Surrogate-model predictions

## cubic Ca4PbTi3O12 (Im-3m)
ML-r2SCAN meta-GGA results
E_g (r2SCAN, no SOC): 2.38 eV

## orthorhombic K2CdSi4O10 (P2_12_12_1)
ML-r2SCAN meta-GGA results
E_g (r2SCAN, no SOC): 4.56 eV

## monoclinic Li6AsS5At (Cc)
ML-r2SCAN meta-GGA results
E_g (r2SCAN, no SOC): 1.75 eV

## monoclinic C2H8NBr (P2_1/m)
ML-r2SCAN meta-GGA results
E_g (r2SCAN, no SOC): 5.59 eV

## SrLa4ON4 (I4/mmm)
ML-r2SCAN meta-GGA results
E_g (r2SCAN, no SOC): 0.42 eV

## rhombohedral CsKSn2Br6 (R3)
ML-r2SCAN meta-GGA results
E_g (r2SCAN, no SOC): 1.99 eV

## orthorhombic Cs2BeF4 (Pnma)
ML-r2SCAN meta-GGA results
E_g (r2SCAN, no SOC): 7.96 eV

## orthorhombic Sr3GeO4 (Pmn2_1)
ML-r2SCAN meta-GGA results
E_g (r2SCAN, no SOC): 3.11 eV

## rhombohedral NaRb(BH4)2 (R-3m)
ML-r2SCAN meta-GGA results
E_g (r2SCAN, no SOC): 6.65 eV

## monoclinic Li3Na2I5 (C2/m)
ML-r2SCAN meta-GGA results
E_g (r2SCAN, no SOC): 4.77 eV

## monoclinic Cu2MgSnSe3S (Cm)
ML-r2SCAN meta-GGA results
E_g (r2SCAN, no SOC): 0.36 eV

## monoclinic B4H6Cl4Cu4N4 (P2_1/c)
ML-r2SCAN meta-GGA results
E_g (r2SCAN, no SOC): 0.90 eV

## triclinic Ba2LaAlSe5 (P-1)
ML-r2SCAN meta-GGA results
E_g (r2SCAN, no SOC): 2.28 eV

## orthorhombic Ge(NO4)F (Pnma)
ML-r2SCAN meta-GGA results
E_g (r2SCAN, no SOC): 3.62 eV

## monoclinic Ta7HgP3O23 (P2/m)
ML-r2SCAN meta-GGA results
E_g (r2SCAN, no SOC): 2.02 eV

## Al2HfO5 (Cmc21)
ML-r2SCAN meta-GGA results
E_g (r2SCAN, no SOC): 5.70 eV

## monoclinic Te2H4N2Fe2 (P2_1/c)
ML-r2SCAN meta-GGA results
E_g (r2SCAN, no SOC): 0.64 eV

## orthorhombic Ca2TiO4 (Pbca)
ML-r2SCAN meta-GGA results
E_g (r2SCAN, no SOC): 3.19 eV

## monoclinic Cs2LaScSe4 (P2/m)
ML-r2SCAN meta-GGA results
E_g (r2SCAN, no SOC): 1.96 eV

## As3O7Cl (I-4m2)
ML-r2SCAN meta-GGA results
E_g (r2SCAN, no SOC): 2.86 eV

## rhombohedral Ag2K2HgBi2 (R-3m)
ML-r2SCAN meta-GGA results
E_g (r2SCAN, no SOC): 0.52 eV

## trigonal BaInSb (P3m1)
ML-r2SCAN meta-GGA results
E_g (r2SCAN, no SOC): 0.53 eV

## trigonal CsKB2Cl8 (P-3)
ML-r2SCAN meta-GGA results
E_g (r2SCAN, no SOC): 6.62 eV

## monoclinic CuV(SiO4)2 (P2_1/m)
ML-r2SCAN meta-GGA results
E_g (r2SCAN, no SOC): 0.86 eV